Machine-learning estimates, not calculations

CaF2 (space group Fm-3m), As on Ca's site next to interstitial Na by ML-predicted hybrid DFT (HSE06) → binding energy of the complex (> 0 is attractive) for (As$_{Ca}$–Na$_{i}$)$^{×}$ formed from As$_{Ca}$′ + Na$_{i}^{•}$ 1.01 eV
sapphire (Al$_{2}$O$_{3}$), pair made of W incorporated on the Al sublattice and Na incorporated on the Al sublattice (WAl–NaAl) by surrogate hybrid DFT (HSE06) → binding energy of the complex (> 0 is attractive) for neutral pair from neutral constituents 7.94 eV
bixbyite Y$_{2}$O$_{3}$, pair made of Cl at an interstitial site and a vacant Y site (Cl$_{i}$–Va$_{Y}$) by ML-predicted hybrid DFT (HSE06) → binding energy of the complex (> 0 is attractive) for (Va$_{Y}$–Cl$_{i}$)′′′′ formed from Va$_{Y}$′′′ + Cl$_{i}$′ -0.14 eV
InP, pair made of F at an interstitial site and Ti incorporated on the In sublattice (F$_{i}$–Ti$_{In}$) by estimated hybrid DFT (HSE06) → binding energy of the complex (> 0 is attractive) for (Ti$_{In}$–F$_{i}$)$^{••}$ formed from Ti$_{In}^{•}$ + F$_{i}^{•}$ 0.07 eV
bixbyite In2O3 (space group Ia-3), F on O's site next to S on O's site by ML-estimated hybrid DFT (HSE06) → binding energy of the complex (> 0 is attractive) for Fermi level at the conduction band minimum 0.17 eV
β-Si$_{3}$N$_{4}$ (space group P6$_{3}$/m, hexagonal), pair made of P incorporated on the N sublattice and Ca incorporated on the Si sublattice (PN–CaSi) by ML-hybrid DFT (HSE06) → binding energy of the complex (> 0 is attractive) for (Ca$_{Si}$–P$_{N}$)$^{••}$ formed from Ca$_{Si}^{×}$ + P$_{N}^{••}$ 4.35 eV
2H-WSe$_{2}$ (space group P6$_{3}$/mmc, hexagonal), pair made of Si incorporated on the Se sublattice and Re incorporated on the W sublattice (SiSe–ReW) by ML-hybrid DFT (HSE06) → binding energy of the complex (> 0 is attractive) for neutral pair from neutral constituents 1.31 eV
anatase TiO2 (space group I41/amd), Li on Ti's site next to Mg on Ti's site by ML-estimated hybrid DFT (HSE06) → binding energy of the complex (> 0 is attractive) for Fermi level at the conduction band minimum -0.58 eV
Ge, pair made of a substitutional Te dopant and a substitutional Se dopant (TeGe–SeGe) by ML-estimated hybrid DFT (HSE06) → binding energy of the complex (> 0 is attractive) for (Se$_{Ge}$–Te$_{Ge}$)$^{••}$ formed from Se$_{Ge}^{••}$ + Te$_{Ge}^{••}$ + 2 e⁻ 0.19 eV
m-ZrO$_{2}$, pair made of a vacant Zr site and Mg incorporated on the Zr sublattice (VZr–MgZr) by surrogate hybrid DFT (HSE06) → binding energy of the complex (> 0 is attractive) for (Mg$_{Zr}$–Va$_{Zr}$)′′ formed from Mg$_{Zr}$′′ + Va$_{Zr}^{×}$ 0.6 eV
4H-SiC, pair made of Te incorporated on the Si sublattice and Sc incorporated on the Si sublattice (TeSi–ScSi) by ML-predicted hybrid DFT (HSE06) → binding energy of the complex (> 0 is attractive) for (Sc$_{Si}$–Te$_{Si}$)′ formed from Sc$_{Si}$′ + Te$_{Si}^{×}$ 0.21 eV
zinc-blende GaAs (space group F-43m), Zn on Ga's site next to interstitial Mn by ML-hybrid DFT (HSE06) → binding energy of the complex (> 0 is attractive) for (Zn$_{Ga}$–Mn$_{i}$)$^{•}$ formed from Zn$_{Ga}$′ + Mn$_{i}^{••}$ 0.87 eV